Estimates from a network trained on simulations for real and hypothetical materials (not first-principles results)

ML-r2SCAN+rVV10 run on Cu2CdGeTeSe3 [No. 8] finished: mean κ_lat at room temperature with no phonon–isotope scattering (r2SCAN phonon BTE) = 3.7 W/m·K